ML-r2SCAN meta-GGA gives triclinic K<sub>6</sub>Ba<sub>2</sub>Al<sub>2</sub>CoF<sub>19</sub> (P-1, no. 2) a static dielectric constant of 8.5. ML-r2SCAN+rVV10 with HSE06 band edges gives monolayer SnSe2 on Rh(110) (remark: this method failed a lab check) an electron barrier of 0.26 eV.